Surrogate-model predictions

film of CoGa(110) on Si(111) by ML-r2SCAN+rVV10 (remark: this method failed a lab check: work of separation) => work of separation (WoS) 2.64 J m-2
film of Y₃Ge₅(010) on Pm(0001) by ML-r2SCAN+rVV10 => work of separation (WoS) 2.14 J m-2
film of SiTe₂(0001) on PbTi₃O₇(001) by ML-r2SCAN+rVV10 (remark: this method failed a lab check: work of separation) => work of separation (WoS) 0.43 J m-2
film of Ti₆O(0001) on ZnGeO₃(0001) by ML-r2SCAN+rVV10 (remark: this method failed a lab check: work of separation) => work of separation (WoS) 2.46 J m-2
film of La₂BiO₂(103) on InGaSb₂(112) [zincblende (110)] by ML-r2SCAN+rVV10 (remark: this method failed a lab check: work of separation) => work of separation (WoS) 0.73 J m-2
film of TiSe₂(0001) on Ag₂BaGeS₄(110) by ML-r2SCAN+rVV10 (remark: this method failed a lab check: work of separation) => work of separation (WoS) 0.45 J m-2
film of YPt₃(100) on ScS(100) by ML-r2SCAN+rVV10 => work of separation (WoS) 2.89 J m-2
CaO(001)/TiN(001) interface by ML-r2SCAN+rVV10 (remark: this method failed a lab check: a work of adhesion's change between two substrates) => interfacial cleavage energy 0.69 J m-2
film of SmSF(001) on GaAs(100) by ML-r2SCAN+rVV10 => work of separation (WoS) 0.85 J m-2
film of Ag₂BaGeS₄(001) on HfGeO₄(001) by ML-r2SCAN+rVV10 => work of separation (WoS) 0.5 J m-2
film of WSi₂(001) on Mn₃Ga(001) by ML-r2SCAN+rVV10 => work of separation (WoS) 3.47 J m-2
film of VRh₃(100) on CdF₂(110) by ML-r2SCAN+rVV10 (remark: this method failed a lab check: work of separation) => work of separation (WoS) 1.99 J m-2